These calculated values have been blurred a little, so none is exact

We ran approximate HSE06 on Hf on Si's site next to a vacancy of Si in β-Si3N4 (P63/m) (remark: Hf_Si–v_Si(-4) may not be converged; Hf_Si–v_Si can rearrange into a lower defect; v_Si can rearrange into a lower defect) and found that its pair binding energy for E_F = E_v + E_g/2 (positive = bound) is 1.6 eV.

We ran approximate HSE06 on the Ta-vacancy pair (Ta_Hf–v_Hf) in ordered Hf0.5Zr0.5O2 (Pc) (ordered alloy) (remark: v_Hf can rearrange into a lower defect) and found that its pair binding energy for Ta_Hf^{+1} + v_Hf^{-2} -> (Ta_Hf-v_Hf)^{-1} (positive = bound) is 0.95 eV.

We ran approximate HSE06 on F on O's site next to P on Si's site in ZrSiO4 (I41/amd) and found that its pair binding energy for p-type limit, E_F = E_v (positive = bound) is -1.4 eV.

When the Fe-Li pair (Fe_Ga–Li_i) in GaN is calculated with approximate HSE06, the pair binding energy for n-type limit, E_F = E_c (positive = bound) is 0.61 eV.